{"compound": "(Ti,B)Ox-inserted amorphous SiO2/HfO2 (inserted cations: 75% Ti, 25% B)", "method": "ML-r2SCAN", "remark": "a learned potential made the glass; this method failed a lab check; the HfO2 is largely crystalline", "threshold shift [V]": -0.10}
{"compound": "RbLi3HfS4", "space_group": "P-43m", "method": "ML-HSEsol", "predicted band gap [eV]": 4.6}
{"compound": "Ba3Zn7AsRh4", "space_group": "Cmmm", "system": "(111) surface plane", "method": "ML-r2SCAN", "surface energy [J/m²]": 0.9}
{"compound": "ZrPd2Si2", "space_group": "Cmc21", "method": "ML-r²SCAN, quasi-harmonic to first order", "mean linear thermal expansion at 300 K by r2SCAN [10⁻⁶/K]": 10}